Estimated by a model fitted to DFT

Formula  Theory  Remark  Work of separation [J/m²]
tetragonal PdHg(101) on top of cubic VN(100)  ML-r2SCAN+rVV10  -  1.45
SiO2(101) (P41212) on top of rhombohedral MgPdF6(0001)  ML-r2SCAN+rVV10  -  1.15
trigonal Ni2In3(01-11) on top of hexagonal ZrNi3(0001)  ML-r2SCAN+rVV10  -  2.82
K(110) on top of Ga2O3(010) (β-gallia structure)  ML-r2SCAN+rVV10  this method failed a lab check: a work of adhesion's change between two substrates  1.5
Mo(110) on top of Zr-terminated ZrB2(0001) (aluminium diboride structure)  ML-r2SCAN+rVV10  this method has passed no lab check, and failed one on pairs that react  4.65
Al(001) on top of Ti-terminated PbTiO3(100) (tetragonal perovskite structure)  ML-r2SCAN+rVV10  this method failed a lab check: a work of adhesion's change between two substrates  1.26
P-6m2 MoP(10-11) on Fm-3m MgO(100)  ML-r2SCAN+rVV10  this method failed a lab check: work of separation  0.97
Al3Sc(111) on top of KTaO3(110) (cubic perovskite structure)  ML-r2SCAN+rVV10  this method failed a lab check: a work of adhesion's change between two substrates  1.18
L12 ScRh3(110) on top of bcc Nb(110)  ML-r2SCAN+rVV10  -  5.11
C15 ScNi2(111) on top of cubic LuNiSb(110)  ML-r2SCAN+rVV10  this method failed a lab check: work of separation  2.87
cubic TiRu(110) on top of hexagonal CuS(0001)  ML-r2SCAN+rVV10  -  3.42
hexagonal Dy(0001) on top of cubic Rb2TeCl6(111)  ML-r2SCAN+rVV10  this method failed a lab check: work of separation  1.79
Ca(001) on top of PtSi(210) (MnP structure)  ML-r2SCAN+rVV10  this method has passed no lab check, and failed one on pairs that react  2.58
cubic VN(100) on top of cubic RuS2(100)  ML-r2SCAN+rVV10  this method failed a lab check: work of separation  1.34
P6/mmm ThNi2(10-11) on P42/nmc Nb4O5(100)  ML-r2SCAN+rVV10  -  3.02
Fm-3m HoTe(100) on I-42m Cu2HgSiTe4(110)  ML-r2SCAN+rVV10  this method failed a lab check: work of separation  0.82
TiN(001) on top of YAlO3(010) (orthorhombic perovskite structure)  ML-r2SCAN+rVV10  this method failed a lab check: a work of adhesion's change between two substrates  2.02
Pt(111) on top of Zr-terminated CaZrO3(010) (orthorhombic perovskite structure)  ML-r2SCAN+rVV10  this method failed a lab check: a work of adhesion's change between two substrates  1.49
Fm-3m LaSb(100) on Fd-3m YIr2(111)  ML-r2SCAN+rVV10  -  2.19
fcc Cu(110) on top of rhombohedral RbDyS2(0001)  ML-r2SCAN+rVV10  this method failed a lab check: work of separation  0.36
C40 NbGe2(10-10) on top of hexagonal NbSi2(10-10)  ML-r2SCAN+rVV10  -  4.61
cubic FeNi3(111) on top of tetragonal HfO2(001)  ML-r2SCAN+rVV10  this method failed a lab check: work of separation  1.55
Ir(111) on top of HfGeO4(112) (scheelite structure)  ML-r2SCAN+rVV10  this method failed a lab check: a work of adhesion's change between two substrates  1.78
C15 HfMo2(111) on top of trigonal SrMg2Sb2(0001)  ML-r2SCAN+rVV10  this method failed a lab check: work of separation  2.48
CuZn(110) on top of LiYF4(101) (scheelite structure)  ML-r2SCAN+rVV10  this method failed a lab check: a work of adhesion's change between two substrates  0.38
orthorhombic Cu3Ge(001) on top of orthorhombic In4Se3(100)  ML-r2SCAN+rVV10  this method failed a lab check: work of separation  1.37
Pnma Ni2Ge(100) on P6/mmm YSi2(11-20)  ML-r2SCAN+rVV10  -  2.87
I-43d Y2C3(100) on P63mc MoN(10-10)  ML-r2SCAN+rVV10  -  2.72
TaN(10-11) (P-62m) on top of tetragonal MgF2(100)  ML-r2SCAN+rVV10  this method failed a lab check: work of separation  0.94
P4/nmm TaMoN(001) on Im-3m Ir3Ge7(100)  ML-r2SCAN+rVV10  -  1.72
fcc Al(100) on top of rhombohedral RbLaO2(10-14)  ML-r2SCAN+rVV10  this method failed a lab check: work of separation  0.74
NiAl(110) on top of AlN(11−20) (wurtzite structure)  ML-r2SCAN+rVV10  this method failed its lab check  1.72